Machine-learning estimates, not calculations

crystal	space group	case	method	remark	result
β-Si3N4	-	oxygen atom occupying a nitrogen lattice site paired with a potassium interstitial defect	estimated hybrid DFT (HSE06)	-	association energy (neutral pair from neutral constituents, > 0 is attractive) 3.16 eV
AlN	-	indium atom occupying an aluminum lattice site paired with a sodium atom occupying an aluminum lattice site	ML-predicted hybrid DFT (HSE06)	-	association energy (In_Al^0 + Na_Al^2- ⇌ (In_Al–Na_Al)^2-, > 0 is attractive) -0.07 eV
ZnO	-	magnesium atom occupying a zinc lattice site paired with a nickel interstitial defect	ML-hybrid DFT (HSE06)	-	association energy (neutral pair from neutral constituents, > 0 is attractive) 0.03 eV
m-ZrO2	-	manganese atom occupying a zirconium lattice site paired with an oxygen monovacancy	estimated hybrid DFT (HSE06)	-	association energy (Mn_Zr^2- + V_O^2+ ⇌ (Mn_Zr–V_O)^0, > 0 is attractive) 1.58 eV
ZnSe	-	interstitial tellurium (Te_i) diffusion, q=0	ML-estimated DFT (r2SCAN)	-	migration barrier 0.7 eV
bixbyite In2O3	No. 206	chlorine atom occupying an oxygen lattice site paired with a lithium atom occupying an indium lattice site	ML-hybrid DFT (HSE06)	shallow levels aren't counted	ε(+/0) − Ev 0.73 eV
3C-SiC	F-43m	Be on C's site next to Ge on Si's site	surrogate hybrid DFT (HSE06)	-	association energy (Be_C^- + Ge_Si^0 ⇌ (Be_C–Ge_Si)^-, > 0 is attractive) 0.3 eV
CdTe	-	tin atom occupying a cadmium lattice site paired with a nitrogen interstitial defect	ML-estimated hybrid DFT (HSE06)	-	association energy (neutral pair from neutral constituents, > 0 is attractive) 0.81 eV
HfO2	Pca21	As on Hf's site next to Re on Hf's site	ML-predicted hybrid DFT (HSE06)	-	association energy (As_Hf^+ + Re_Hf^3+ ⇌ (As_Hf–Re_Hf)^4+, > 0 is attractive) 0 eV
beta-Ga2O3	No. 12	chromium interstitial defect paired with a copper interstitial defect	ML-predicted hybrid DFT (HSE06)	shallow levels aren't counted	ε(5+/4+) − Ev 1.03 eV
Ge	-	substitutional oxygen paired with a vanadium interstitial defect	ML-predicted hybrid DFT (HSE06)	-	association energy (neutral pair from neutral constituents, > 0 is attractive) 2.16 eV
GaN	-	indium atom occupying a gallium lattice site paired with a potassium interstitial defect	ML-predicted hybrid DFT (HSE06)	-	association energy (In_Ga^0 + K_i^+ ⇌ (In_Ga–K_i)^+, > 0 is attractive) 0.08 eV